Estimated by a model fitted to DFT

ScGe (111)/SrAl$_{4}$O$_{7}$ (110)
functional: surrogate r2SCAN+rVV10
remark: this method failed a lab check: work of separation
interfacial work of separation: 1.6 J m⁻²

Au (111)/LaOF (100)
functional: surrogate r2SCAN+rVV10
remark: this method failed a lab check: work of separation
interfacial work of separation: 0.7 J m⁻²